{"formula": "amorphous ZrO2–Rh3Al interface", "xc": "ML-r2SCAN meta-GGA", "remark": "a learned potential made the glass; this method failed a lab check", "effective work function (EWF) [eV]": 4.48}
{"formula": "Ni3Sr on amorphous ZrO2", "xc": "ML-r2SCAN meta-GGA", "remark": "a learned potential made the glass; this method failed a lab check", "effective work function (EWF) [eV]": 3.60}
{"formula": "crystalline Zr3TiN4 on amorphous HfO2", "xc": "ML-r2SCAN meta-GGA", "remark": "a learned potential made the glass; this method failed a lab check", "effective work function (EWF) [eV]": 3.45}
{"formula": "amorphous ZrO2–AlY interface, with 7 O/nm² at the interface", "xc": "ML-r2SCAN meta-GGA", "remark": "a learned potential made the glass; this method failed a lab check", "effective work function (EWF) [eV]": 3.52}
{"formula": "amorphous ZrO2–crystalline Ta3ZrN4 interface", "xc": "ML-r2SCAN meta-GGA", "remark": "a learned potential made the glass; this method failed a lab check", "effective work function (EWF) [eV]": 4.26}
{"formula": "amorphous ZrO2–crystalline TiAlN2 interface", "xc": "ML-r2SCAN meta-GGA", "remark": "a learned potential made the glass; this method failed a lab check", "effective work function (EWF) [eV]": 3.52}
{"formula": "crystalline TaGaN2 on amorphous Al2O3 with 2 O/nm² between them", "xc": "ML-r2SCAN meta-GGA", "remark": "a learned potential made the glass; this method failed a lab check", "effective work function (EWF) [eV]": 4.53}
{"formula": "amorphous HfSiO4–WAu interface", "xc": "ML-r2SCAN meta-GGA", "remark": "a learned potential made the glass; this method failed a lab check", "effective work function (EWF) [eV]": 4.64}